Surrogate-model predictions

estimated r²SCAN+rVV10 gives hexagonal Mo₂GaC(0001) on bcc Nb(111) a separation work of 4.76 J/m2.
estimated r²SCAN+rVV10 gives monoclinic TaSe₃(101̄) on cubic ZrRu(100) a separation work of 2.67 J/m2.
estimated r²SCAN+rVV10 gives monoclinic TaTe₂(201̄) on tetragonal CuAl₂(211) a separation work of 0.84 J/m2.
estimated r²SCAN+rVV10 gives ε-GaSe(0001) on tetragonal BaHI(001) a separation work of 0.17 J/m2.
estimated r²SCAN+rVV10 predicts that P-3m1 Sc2C(10-10) on Pm-3m HoHg(111) has a separation work of 2.27 J/m2.
estimated r²SCAN+rVV10 predicts that fcc Cu(111) on CrB-type TaB(010) has a separation work of 4.17 J/m2.
estimated r²SCAN+rVV10 gives β-WP₂(010) on TiSi₂(010) [Cmcm] a separation work of 2.34 J/m2.
estimated r²SCAN+rVV10 predicts that Fm-3m K2S(110) on F-43m BeSe(100) has a separation work of 1.17 J/m2.
estimated r²SCAN+rVV10 predicts that I4/mcm Mo2B(101) on I4/mmm Bi2O2Te(112) (remark: this method failed a lab check: work of separation) has a separation work of 2.48 J/m2.
estimated r²SCAN+rVV10 gives α2-Ti₃Al(202̄1) on hexagonal TaB₂(0001) a separation work of 5.73 J/m2.
estimated r²SCAN+rVV10 gives orthorhombic Cr₃C₂(100) on hexagonal MoS₂(0001) (remark: this method failed a lab check: work of separation) a separation work of 1.75 J/m2.
estimated r²SCAN+rVV10 gives cubic Sc₃InN(110) on hexagonal V₂AlC(101̄0) a separation work of 2.32 J/m2.
estimated r²SCAN+rVV10 predicts that C2221 Y3TaO7(010) on Fm-3m KF(100) has a separation work of 0.61 J/m2.
estimated r²SCAN+rVV10 gives rock-salt NdSb(100) on rhombohedral PdCoO₂(011̄5) a separation work of 2.44 J/m2.
estimated r²SCAN+rVV10 gives Li(110) deposited on Li₂O(110) (remark: this method failed a lab check: a work of adhesion's change between two substrates) an ideal work of separation (W_sep) of 0.89 J/m2.
estimated r²SCAN+rVV10 gives rock-salt PaAs(100) on tetragonal Si₃Ge(210) [diamond structure (310)] (remark: this method failed a lab check: work of separation) a separation work of 1.63 J/m2.
estimated r²SCAN+rVV10 predicts that L12 Ni₃Si(100) on half-Heusler VFeSb(100) (remark: this method failed a lab check: work of separation) has a separation work of 3.96 J/m2.
estimated r²SCAN+rVV10 predicts that P-62m Pd2Si(11-21) on C2/c SnNb2O6(100) (remark: this method failed a lab check: work of separation) has a separation work of 0.9 J/m2.
estimated r²SCAN+rVV10 gives R-3 Y6WO12(01-12) on Fm-3m NaF(100) a separation work of 0.74 J/m2.
estimated r²SCAN+rVV10 predicts that Cr(110) on C(0001) (graphite structure) (remark: this method failed its lab check) has an ideal work of separation (W_sep) of 1.14 J/m2.
estimated r²SCAN+rVV10 gives C2/m Pt3Si(11-1) on P-62m TaN(11-20) a separation work of 1.86 J/m2.
estimated r²SCAN+rVV10 gives cubic YIr₂(110) on orthorhombic LaFeO₃(100) (remark: this method failed a lab check: work of separation) a separation work of 2.41 J/m2.
estimated r²SCAN+rVV10 predicts that cubic PtSn₂(111) on cubic SrF₂(110) (remark: this method failed a lab check: work of separation) has a separation work of 0.42 J/m2.
estimated r²SCAN+rVV10 predicts that hexagonal Be(101̄1) on tetragonal CuInS₂(110) (remark: this method failed a lab check: work of separation) has a separation work of 1.28 J/m2.